Estimates, from a fitted model

For each compound: ML-estimated C_12 [gigapascals]; ML-estimated highest phonon frequency [THz]
Fe0.23Ni0.77 = 151 8.68
MgN = 63 26.4
Al2PtO4 = 172 23.9
LuRh2B2N = 183 31.8
Cl2CsRb = 7.9 3.76
Mn0.26Mo0.74 = 128 8.98
Fe0.9977Au0.0023 = 136 8.92
CsBaI3 (Pm-3m, no. 221) = 8.5 2.88